At the ML-r2SCAN meta-GGA level, Co/Zr site exchange in ZrCoP (space group No. 62) (charge: 0) shows an energy cost of swapping two nearby atoms of 4.45 eV. According to ML-r2SCAN meta-GGA, B/Ga site exchange in Nb₅Ga₂B (space group No. 140) (charge: 0) has an energy cost of swapping two nearby atoms of 1.57 eV. According to ML-r2SCAN meta-GGA, Ir/Hf site exchange in HfNiIr (space group No. 63) (charge: 0) has an energy cost of swapping two nearby atoms of 2.64 eV. According to ML-r2SCAN meta-GGA, Ge/Sr site exchange in BaSrGeO₄ (space group No. 2) (charge: 0) has an energy cost of swapping two nearby atoms of 5.42 eV. According to ML-r2SCAN meta-GGA, Al/In site exchange in ordered In₀.₅Al₀.₅N (space group No. 122) (charge: 0) has an energy cost of swapping two nearby atoms of 0.76 eV. According to ML-r2SCAN meta-GGA, Pt/Ge site exchange in BaPt₂Ge₂ (space group No. 129) (charge: 0) has an energy cost of swapping two nearby atoms of 0.88 eV. At the ML-r2SCAN+rVV10 level, Ir and S on each other's sites in Tl2RhIrS4 (space group C2/m) (charge: 0) shows an energy cost of swapping two nearby atoms of 3.45 eV. According to ML-r2SCAN meta-GGA, Al/V site exchange in V₃AlN (space group No. 221) (charge: 0) has an energy cost of swapping two nearby atoms of 1.59 eV. According to ML-r2SCAN meta-GGA, Zr and Pt on each other's sites in PtZr7O16 (space group P1) (charge: 0) has an energy cost of swapping two nearby atoms of 0.11 eV. At the ML-r2SCAN meta-GGA level, Hf/Zr site exchange in Zr₅Hf₇O₂₄ (space group No. 7) (charge: 0) shows an energy cost of swapping two nearby atoms of -0.12 eV. According to ML-r2SCAN meta-GGA, S and Zn on each other's sites in Zn5S4 (space group C2/m) (charge: 0) has an energy cost of swapping two nearby atoms of 3.74 eV. According to ML-r2SCAN meta-GGA, Ni/As site exchange in CaNi₂As₂ (space group No. 63) (charge: 0) has an energy cost of swapping two nearby atoms of 2.56 eV.